Estimates, from a fitted model

- ZnH8C2Cl2N2: ML-estimated volume per atom ~ 10.44 Å³/atom